Approximate values: calculated results with some random noise added.

Result for S on Si's site next to S on Si's site in diamond cubic Si (Fd-3m), approximate r2SCAN level, transition level ε(2+/1+) measured from the VBM: about 0.60 eV.
For the S–N complex (S_O–N_O) in β-gallium sesquioxide (remark: N_O–S_O(+5) may not be converged; the host may rearrange around N_O–S_O(+5)), the approximate HSE06 transition level ε(5+/3+) measured from the VBM is 0.59 eV.
Approximate HSE06 predicts the transition level ε(2-/3-) measured from the VBM for the Ti–N complex (Ti_Hf–N_O) in hafnon (hafnium(IV) silicate) to be about 6.9 eV.
For the P–O complex (P_C–O_C) in C (carbon) (Fd-3m, #227), the transition level ε(2+/1+) measured from the VBM expected from approximate r2SCAN is 0.3 eV.
The approximate HSE06 number for the transition level ε(3+/1+) measured from the VBM of the Cl–C complex (Cl_O–C_O) in α-aluminum(III) oxide (remark: the host may rearrange around C_O–Cl_O(+3)) is 2.3 eV.
Within the approximate PBE0 approximation, the transition level ε(2+/1+) measured from the VBM for the O–In complex (O_i–In_Ga) in beta-gallium sesquioxide (C2/m, #12) (remark: the host may rearrange around In_Ga–O_i(+2)) takes the value 1.2 eV.
Applied to the Cu–La complex (Cu_i–La_Al) in α-aluminum(III) oxide (R-3c, #167) (remark: La_Al–Cu_i(+2) is lower with its parts further apart), approximate PBE0 gives the transition level ε(3+/2+) measured from the VBM as 1.2 eV.
What does approximate r2SCAN give for the transition level ε(3+/1+) measured from the VBM of the H–vacancy complex (H_i–V_O) in monoclinic hafnium(IV) oxide (remark: the atom fills the vacancy)? 1.91 eV.
When the Zr–N complex (Zr_Si–N_O) in low quartz (silicon(IV) oxide) is treated with approximate HSE06, the transition level ε(0/1-) measured from the VBM is 3.4 eV.
Evaluating the transition level ε(4+/2+) measured from the VBM for Si on Zn's site next to a vacancy of O in wurtzite ZnO (P63mc) (remark: Si_Zn–v_O(+4) may not be converged) with approximate PBE0 gives 1.78 eV.
Method: approximate r2SCAN; property: transition level ε(0/2-) measured from the VBM; structure: the N–B complex (N_O–B_Mg) in MgO (magnesium monoxide) (Fm-3m, #225); value: about 5.83 eV.
As for the Si–Al complex (Si_Y–Al_Y) in cubic yttrium sesquioxide (Ia-3, #206), the transition level ε(1+/1-) measured from the VBM with approximate HSE06 comes out at about 4.60 eV.
If you need the transition level ε(4+/1+) measured from the VBM for the N–Ga complex (N_O–Ga_Zn) in InGaZnO4 (indium gallium zinc oxide) (P2/m, #10, an ordered alloy) (remark: Ga_Zn–N_O(+4) may not be converged), approximate r2SCAN gives -0.55 eV.
Within approximate r2SCAN, the transition level ε(5+/2+) measured from the VBM for the Ti–C complex (Ti_In–C_O) in bixbyite diindium trioxide (remark: the host may rearrange around C_O–Ti_In(+5); C_O–Ti_In(+5) may not be converged) comes to 1.5 eV.
